Q: What does ML-r²SCAN give for the (11-23) surface of SrCo4B (space group P6/mmm)?
A: The surface energy is 1.51 J/m².

Q: What does ML-r2SCAN+rVV10 with HSE06 band edges give for a cubic TaC(100) contact on cubic PbS(100) (remark: this method failed a lab check)?
A: The electron barrier is -0.48 eV.

Q: What does ML-r²SCAN give for V4SiC3 (space group P6_3/mmc, no. 194)?
A: The formation energy is -0.56 eV per atom.

Task: estimate the ML-r²SCAN result for Y in Cu at 650 K.
Answer: free energy of segregation to grain boundaries -1.43 eV

Task: estimate the ML-r2SCAN+rVV10 result for Fm-3m HfB12(100) on P21/m TiS3(10-1) (remark: this method failed a lab check).
Answer: work of separation 1.53 J/m²

Q: What does ML-HSE06 with spin–orbit coupling give for Hg0.3125Zn0.5Mg0.1875Se/In0.3125Ga0.6875As0.4375Sb0.5625 on GaSb(001) (remark: this method failed a lab check)?
A: The hole barrier from the first layer into the second is -0.97 eV.

Q: What does ML-r²SCAN give for PtBa2Si3 (space group C2/m, no. 12)?
A: The formation energy is -0.73 eV per atom.

Task: estimate the ML-r²SCAN result for Ir3Bi2Ga3Cd4O24 (space group C2/m, no. 12).
Answer: hole mass 4.3 m_e

Task: estimate the ML-r2SCAN+rVV10 with HSE06 band edges result for a Sb(0001) coating on ZrO2(100) (polar orthorhombic hafnia type).
Answer: electron barrier 1.74 eV

Q: What does ML-r²SCAN give for Vac_Be (q = 0) in BeCu2O3 (space group Pmmn, no. 59) (Be-rich growth conditions)?
A: The formation energy is 6.24 eV.

Q: What does ML-r2SCAN with HSE06 band edges give for F_S in SiS2 (space group P2_1/c, no. 14) (remark: further charges may be stable)?
A: The transition level above valence band (0/-1) is 2.70 eV.

Q: What does ML-HSE06 with spin–orbit coupling give for the In0.1875Al0.8125As0.25Sb0.75/Hg0.4375Mg0.5625Se0.8125Te0.1875 heterojunction, (001) orientation, at the in-plane lattice constant of In0.125Al0.875Sb (remark: this method failed a lab check)?
A: The electron barrier from the first layer into the second is -0.96 eV.

Task: estimate the ML-r2SCAN+rVV10 result for cubic RbH(110) deposited on cubic LuRh2(110) (remark: this method failed a lab check).
Answer: work of separation 1.80 J/m²

Q: What does ML-r²SCAN give for Nb5Zr2Cs2O10 (space group I4/mmm, no. 139)?
A: The formation energy is -2.60 eV per atom.

Q: What does ML-r2SCAN+rVV10 give for amorphous 50.4Al2O3·34.7ZrO2·14.9P2O5 (remark: a learned potential made the glass)?
A: The Young's modulus is 120 GPa.

Task: estimate the ML-r2SCAN+rVV10 result for CaSb2F12 (space group C2, no. 5) (absolute temperature 300 K).
Answer: isotopically pure lattice thermal conductivity 0.82 W/(m K)

Q: What does ML-HSE06 with spin–orbit coupling give for the In0.3125Ga0.6875P0.5625Sb0.4375/GaAs0.25P0.75 heterojunction, (001) orientation, at the in-plane lattice constant of InP (remark: this method failed a lab check)?
A: The hole barrier from the first layer into the second is 0.20 eV.

Task: estimate the ML-r2SCAN with HSE06 band edges result for TaRu on CdSe(0001) (remark: this method failed a lab check).
Answer: electron barrier -0.37 eV

Task: estimate the ML-r2SCAN with HSE06 band edges result for Nb3Sn on Si(100) (remark: this method failed a lab check).
Answer: electron barrier 0.34 eV

Q: What does ML-r2SCAN+rVV10 give for amorphous W88Ti12 alloy (remark: a learned potential made the glass)?
A: The Young's modulus is 212 GPa.

Q: What does an ML model of an optimally tuned hybrid give for Al2InN3 (space group Pmn2_1, no. 31)?
A: The predicted band gap is 3.75 eV.

Task: estimate the ML-r²SCAN result for amorphous SiO2/HfO2 with a mixed-oxide dipole layer (50% Mg, 50% Y) (remark: a learned potential made the glass; this method failed a lab check; the HfO2 is largely crystalline).
Answer: threshold shift -0.371 V

Q: What does ML-r2SCAN with HSE06 band edges give for Al on Cu's site in CuAlS2 (space group P-1) (in the growth that favours it most) (remark: further charges may be stable)?
A: The formation energy with Fermi level in mid gap is 2.36 eV.

Q: What does ML-r²SCAN give for AgVMgDyBO7 (space group I-4, no. 82) (remark: without LO-TO splitting)?
A: The highest zone-center phonon frequency is 1009 cm⁻¹.